Surrogate-model predictions

Crystal; Theory; Remark; Interfacial work of separation [J/m²]
V(110) on top of HfSi2(101); ML-r²SCAN+rVV10; this method has passed no lab check, and failed one on pairs that react; 3.94
Fm-3m Rh(100) on I4/mmm Hf3Te2(001); ML-r²SCAN+rVV10; -; 1.83
ScTaO4(110) [P2/c] covered by Nb3B4(101) [Immm]; ML-r²SCAN+rVV10; this method failed a lab check: work of separation; 1.83
Nb3B2(110) [P4/mbm] covered by Y3Ge5(010) [Fdd2]; ML-r²SCAN+rVV10; -; 2.94
V5Si3(100) [I4/mcm] covered by RuO2(100) [P42/mnm]; ML-r²SCAN+rVV10; -; 5.2
AlSb(110) [F-43m] covered by Pd16S7(110) [I-43m]; ML-r²SCAN+rVV10; this method failed a lab check: work of separation; 2.3
P63/mmc Sr(10-10) on R-3m PtCoO2(11-20); ML-r²SCAN+rVV10; -; 2.63
NiSi2(111) [Fm-3m] covered by Zn(0001) [P63/mmc]; ML-r²SCAN+rVV10; -; 1.63
Fm-3m Ir(110) on R32 Ni3Se2(10-11); ML-r²SCAN+rVV10; -; 2.89
FeCo(110) [Pm-3m] covered by ScSb(100) [Fm-3m]; ML-r²SCAN+rVV10; -; 2.41
MnPt(110) [P4/mmm] covered by W(110) [Im-3m]; ML-r²SCAN+rVV10; -; 4.65
CsPbCl3(110) [Pm-3m] covered by GaN(11-20) [P63mc]; ML-r²SCAN+rVV10; -; 0.59
Al(110) [Fm-3m] covered by RuB2(110) [Pmmn]; ML-r²SCAN+rVV10; -; 2.79
Fm-3m LaSe(100) on Fm-3m GdSb(100); ML-r²SCAN+rVV10; -; 1.69
CoB(001) [Pnma] covered by TiC(100) [Fm-3m]; ML-r²SCAN+rVV10; -; 3.43
Cu3TaS4(110) [P-43m] covered by WS2(0001) [P63/mmc]; ML-r²SCAN+rVV10; -; 0.39